hexagonal Al7C3As3 (P63mc), paired C-on-As and As-on-C antisites, charge: 0; ML-r²SCAN; ΔE for site exchange of a nearby atom pair: 1.04 eV
orthorhombic TiFeSi2 (Immm), paired Ti-on-Si and Si-on-Ti antisites, charge: 0; ML-r²SCAN; ΔE for site exchange of a nearby atom pair: 2.45 eV
monoclinic U3Bi3Te4Se2 (Pc), paired Bi-on-Te and Te-on-Bi antisites, charge: 0; ML-r2SCAN+rVV10; ΔE for site exchange of a nearby atom pair: 0.25 eV
trigonal Y3NiIn5 (P31), paired Ni-on-Y and Y-on-Ni antisites, charge: 0; ML-r²SCAN; ΔE for site exchange of a nearby atom pair: 2.78 eV
EuZnSi (Pnma), Eu and Zn on each other's sites, charge: 0; ML-r²SCAN; ΔE for site exchange of a nearby atom pair: 2.77 eV
tetragonal AgGaS2 (I-42d), paired Ag-on-Ga and Ga-on-Ag antisites, charge: 0; ML-r²SCAN; ΔE for site exchange of a nearby atom pair: 1.80 eV
monoclinic ordered Al0.125Ga0.875N (Cm), paired Ga-on-Al and Al-on-Ga antisites, charge: 0; ML-r²SCAN; ΔE for site exchange of a nearby atom pair: -0.10 eV
tetragonal LiAlS2 (I-42d), paired S-on-Li and Li-on-S antisites, charge: 0; ML-r2SCAN+rVV10; ΔE for site exchange of a nearby atom pair: 4.53 eV
orthorhombic C3H6Cl4N3O2P3 (Cmc21), paired Cl-on-N and N-on-Cl antisites, charge: 0; ML-r²SCAN; ΔE for site exchange of a nearby atom pair: 2.64 eV
cubic In3CoSb4 (P-43m), paired Co-on-In and In-on-Co antisites, charge: 0; ML-r2SCAN+rVV10; ΔE for site exchange of a nearby atom pair: 1.40 eV
rhombohedral ordered GeTe0.5S0.5 (R3m), paired S-on-Te and Te-on-S antisites, charge: 0; ML-r2SCAN+rVV10; ΔE for site exchange of a nearby atom pair: -0.13 eV
Mo4Au3N (Pm-3m), Au and N on each other's sites, charge: 0; ML-r²SCAN; ΔE for site exchange of a nearby atom pair: 2.50 eV
orthorhombic RhSr2 (Fddd), paired Sr-on-Rh and Rh-on-Sr antisites, charge: 0; ML-r²SCAN; ΔE for site exchange of a nearby atom pair: 3.07 eV
hexagonal Zr3Co2RuGa3 (P-62m), paired Ga-on-Ru and Ru-on-Ga antisites, charge: 0; ML-r²SCAN; ΔE for site exchange of a nearby atom pair: 0.88 eV
rhombohedral ordered Ga0.25Al1.75O3 (R-3), paired Al-on-Ga and Ga-on-Al antisites, charge: 0; ML-r²SCAN; ΔE for site exchange of a nearby atom pair: -0.06 eV
monoclinic Ni2CaCu3F14 (C2/c), paired Ni-on-Ca and Ca-on-Ni antisites, charge: 0; ML-r²SCAN; ΔE for site exchange of a nearby atom pair: 1.23 eV